Estimated by a model fitted to DFT

{"formula": "film of hexagonal MoSe2(0001) on rhombohedral CaCO3(0001)", "xc": "ML-estimated r²SCAN+rVV10", "interfacial work of separation [J/m²]": 0.26}
{"formula": "film of orthorhombic HfSi(110) on orthorhombic YF3(111)", "xc": "ML-estimated r²SCAN+rVV10", "remark": "this method failed a lab check: work of separation", "interfacial work of separation [J/m²]": 0.95}